Machine-learning estimates, not calculations

At the ML-estimated r²SCAN+rVV10 level, the NbIr(110) [P4/mmm]/AgCu2PS4(010) [Pmn2_1] interface (remark: this method failed a lab check: work of separation) shows an ideal work of separation of 2.5 J/m².
At the ML-estimated r²SCAN+rVV10 level, the HfGe2(001) [Cmcm]/Ni2In3(0001) [P-3m1] interface shows an ideal work of separation of 1.67 J/m².